Estimates from a network trained on simulations for known or invented materials.

[ML-r²SCAN+rVV10] NiAl(110) on KTaO3(110) (cubic perovskite structure) (remark: this method failed a lab check): wetting angle = 123 °
[ML-r²SCAN+rVV10] rhodium (001) in contact with Si-terminated FeSi-type cobalt monosilicide (111) (remark: this method failed a lab check): wetting angle = 58 °
[ML-r²SCAN+rVV10] sodium (110) in contact with rhombohedral trifluoride-type aluminum fluoride (10−10) (remark: this method failed a lab check): wetting angle = 36 °
[ML-r²SCAN+rVV10] nickel (001) in contact with ζ-Fe2N-type dimolybdenum carbide (110) (remark: this method failed a lab check): wetting angle = 60 °
[ML-r²SCAN+rVV10] iron (110) in contact with titanium disilicide (001) (C54 type) (remark: this method failed a lab check): wetting angle = 59 °
[ML-r²SCAN+rVV10] vanadium (110) in contact with S-terminated 211 MAX-type Ti2SC (0001) (remark: this method failed a lab check): wetting angle = 72 °
[ML-r²SCAN+rVV10] aluminum (001) in contact with orthorhombic perovskite-type calcium titanate (100) (remark: this method failed a lab check): wetting angle = 88 °
[ML-r²SCAN+rVV10] titanium aluminide (101) in contact with Fe2P-type palladium silicide (10−11) (remark: this method failed a lab check): wetting angle = 58 °
[ML-r²SCAN+rVV10] iron (110) in contact with zirconia (210) (polar orthorhombic hafnia type) (remark: this method failed a lab check): wetting angle = 115 °
[ML-r²SCAN+rVV10] niobium (110) in contact with antifluorite-type sodium oxide (110) (remark: this method failed a lab check): wetting angle = 108 °
[ML-r²SCAN+rVV10] nickel (001) in contact with Zr-terminated 211 MAX-type zirconium tin carbide (0001) (remark: this method failed a lab check): wetting angle = 46 °
[ML-r²SCAN+rVV10] osmium (0001) in contact with fluorite-type calcium fluoride (110) (remark: this method failed a lab check): wetting angle = 148 °
[ML-r²SCAN+rVV10] silver (001) in contact with lithium niobate-type lithium tantalate (11−20) (remark: this method failed a lab check): wetting angle = 116 °
[ML-r²SCAN+rVV10] nickel (111) in contact with B-terminated aluminium diboride-type aluminum diboride (0001) (remark: this method failed a lab check): wetting angle = 42 °
[ML-r²SCAN+rVV10] Cu3Au (111) in contact with B-terminated aluminium diboride-type titanium diboride (0001) (remark: this method failed a lab check): wetting angle = 0 °
[ML-r²SCAN+rVV10] rhodium (111) in contact with rock salt-type niobium nitride (110) (remark: this method failed a lab check): wetting angle = 55 °
[ML-r²SCAN+rVV10] lead (111) in contact with ThH2-type diplatinum silicide (112) (remark: this method failed a lab check): wetting angle = 0 °
[ML-r²SCAN+rVV10] copper (111) in contact with YB-terminated aluminium diboride-type yttrium diboride (11−21) (remark: this method failed a lab check): wetting angle = 52 °
[ML-r²SCAN+rVV10] iridium (001) in contact with rock salt-type barium oxide (110) (remark: this method failed a lab check): wetting angle = 120 °
[ML-r²SCAN+rVV10] Cu(111) on Si-ended Ti3SiC2(0001) (312 MAX structure) (remark: this method failed a lab check): wetting angle = 34 °
[ML-r²SCAN+rVV10] antimony (0001) in contact with MoSi-terminated A15-type trimolybdenum silicide (001) (remark: this method failed a lab check): wetting angle = 0 °
[ML-r²SCAN+rVV10] bismuth (0001) in contact with W-terminated CuAl2-type ditungsten boride (001) (remark: this method failed a lab check): wetting angle = 0 °
[ML-r²SCAN+rVV10] Ce(111) on VB(101) (CrB structure) (remark: this method failed a lab check): wetting angle = 0 °
[ML-r²SCAN+rVV10] Ni(111) on Sc2Si2O7(110) (thortveitite structure) (remark: this method failed a lab check): wetting angle = 126 °
[ML-r²SCAN+rVV10] bismuth (0001) in contact with Co2Si-type dinickel silicide (101) (remark: this method failed a lab check): wetting angle = 0 °
[ML-r²SCAN+rVV10] rhodium (001) in contact with Hf-terminated orthorhombic perovskite-type strontium hafnate (101) (remark: this method failed a lab check): wetting angle = 113 °
[ML-r²SCAN+rVV10] zinc (0001) in contact with spinel-type magnesium gallate (001) (remark: this method failed a lab check): wetting angle = 95 °
[ML-r²SCAN+rVV10] tantalum (110) in contact with B-type pentoxide-type tantalum pentoxide (100) (remark: this method failed a lab check): wetting angle = 97 °
[ML-r²SCAN+rVV10] nickel monoaluminide (110) in contact with silica (101) (α-cristobalite type) (remark: this method failed a lab check): wetting angle = 151 °
[ML-r²SCAN+rVV10] Ir(111) on Nb2C(01−12) (anti-CdI2 structure) (remark: this method failed a lab check): wetting angle = 56 °
[ML-r²SCAN+rVV10] gallium (010) in contact with scheelite-type YLF (101) (remark: this method failed a lab check): wetting angle = 138 °
[ML-r²SCAN+rVV10] Co(0001) on HfGeO4(112) (scheelite structure) (remark: this method failed a lab check): wetting angle = 104 °